Surrogate-model predictions

With ML-estimated HSE06, we obtain for Zn at a site normally held by In directly beside one Ge atom in place of a host In atom in zinc-blende InP a binding energy (positive if they attract) (Ge_In(+1) + Zn_In(-1) → Ge_In–Zn_In(0)) of 0.28 eV.
Calculations on Ge_N + V_N complex in WC-type TaN with ML-r2SCAN yield a rate-limiting migration barrier of 5.09 eV.
With ML-estimated HSE06, we obtain for one La atom in place of a host Hf atom directly beside the Sn_Hf substitutional defect in zircon-type HfSiO4 a complex binding energy, La_Hf(0) + Sn_Hf(0) → La_Hf–Sn_Hf(0) of 0.16 eV.
Calculations on Ta on Zn's site next to interstitial Zn in wurtzite ZnO with ML-predicted HSE06 (remark: shallow levels aren't counted) yield an energy of the +5/+4 transition above the valence band top of 1.13 eV.
With ML-predicted HSE06, we obtain for a single Be interstitial adjacent to the V_Al defect in α-Al2O3 a fixed-charge binding energy (q = +2) of 1.97 eV.
Calculations on the N_i defect in the first coordination shell of the Ta-on-Ga substitution in wurtzite GaN in P63mc with ML-estimated HSE06 yield a defect-pair binding energy for Ta_Ga(+1) + N_i(0) → Ta_Ga–N_i(+1) of 2.13 eV.
Calculations on Mg on the Al sublattice immediately neighbouring a single Sc atom replacing Al in wurtzite AlN with ML-predicted HSE06 yield an equilibrium binding energy at the conduction band's bottom of 0 eV.
With surrogate HSE06, we obtain for the nearest-neighbour pair of Fe on the Be sublattice and one Si atom in place of a host O atom in wurtzite BeO (remark: shallow levels aren't counted) a (-1/-2) level measured from the valence band maximum of 6.04 eV.
Calculations on Sb on Mo's site next to interstitial K in bulk 2H-MoS2 with estimated HSE06 yield a binding energy (positive if they attract) (Fermi level at the valence band's top) of 0.45 eV.
With ML-predicted r2SCAN, we obtain for Zn_i(0) in bixbyite In2O3 a migration enthalpy of 0.71 eV.
Calculations on substitutional Sb on the Si site next to a single H atom replacing Si in silicon with ML-estimated HSE06 yield a binding energy of the -1 complex of 0.97 eV.
Calculations on a Cu interstitial beside a Sr_Si substitution in quartz (SiO2) in P3221 with ML-predicted HSE06 (remark: shallow levels aren't counted) yield a distance of the +2/+1 level below the conduction band of 7.24 eV.
Calculations on the first-neighbour pair formed by substitutional Nb on the B site and substitutional C on the B site in c-BN with surrogate HSE06 yield a pair binding energy (C_B(+1) + Nb_B(0) → C_B–Nb_B(+1)) of 0.61 eV.
With ML-predicted HSE06, we obtain for a single F interstitial and a single C interstitial side by side in zinc-blende GaAs a reaction energy gain for C_i(+1) + F_i(-1) → C_i–F_i(0) of 1.07 eV.
With ML-HSE06, we obtain for the Be_Hf-C_O complex in ferroelectric orthorhombic HfO2 a binding energy at E_F = mid-gap of 3.93 eV.
With ML-predicted HSE06, we obtain for a nearest-neighbor pair of interstitial lithium and interstitial fluorine in 4H-SiC a binding energy (positive if they attract) (Fermi level at the valence band's top) of 0.34 eV.
With surrogate HSE06, we obtain for Cr atom at an interstitial site in the +3 charge state in ZnSe (zinc-blende) a migration barrier of 1.22 eV.
With ML-HSE06, we obtain for C on the Sc sublattice as a nearest neighbour of a single Ti atom replacing Sc in bixbyite Sc2O3 (remark: shallow levels aren't counted) a ε(-2/-3) − E_V of 4.77 eV.
Calculations on the Cl_O substitutional defect directly beside one Nb atom in place of a host Mg atom in rock-salt MgO with ML-predicted HSE06 (remark: shallow levels aren't counted) yield a +4/+3 level, VBM-referenced of 2.08 eV.
With surrogate HSE06, we obtain for Lu substituting Y and migrating via a Y vacancy carrying total charge -3 in YOF (rhombohedral) a kinetic barrier to long-range diffusion of 3.11 eV.
Calculations on the Cr_i-Li_i pair in β-Ga2O3 with ML-estimated HSE06 yield a binding energy (positive if they attract) (between neutral defects) of 0.3 eV.
With ML-HSE06, we obtain for a nearest-neighbor pair of Ga substituting for Zn and Ca in place of one Ga atom in InGaZnO4 in P2/m (an ordered alloy) an equilibrium binding energy at the valence band's top of -0.07 eV.
With ML-estimated HSE06, we obtain for the 1NN complex of the Sr-on-C substitution with the P-on-C substitution in C in Fd-3m a fixed-charge binding energy (q = -1) of 1.65 eV.
Calculations on W migration by the interstitial mechanism in GeO2 in P42/mnm (rutile, charge 0) with estimated r2SCAN yield a migration barrier of 1.77 eV.